{"compound": "Ag6PtF12", "space_group": "R32", "method": "ML-r2SCAN meta-GGA", "estimated band-gap energy [eV]": 0.00}
{"compound": "Rb2Ga2SnO6", "space_group": "C2/m", "method": "ML-r2SCAN meta-GGA", "estimated band-gap energy [eV]": 3.54}
{"compound": "TlAg2WBr8", "space_group": "P2/m", "method": "ML-r2SCAN+rVV10", "estimated band-gap energy [eV]": 0.00}
{"compound": "Ca2ZnRhSn4", "space_group": "Amm2", "method": "ML-r2SCAN meta-GGA", "estimated band-gap energy [eV]": 0.00}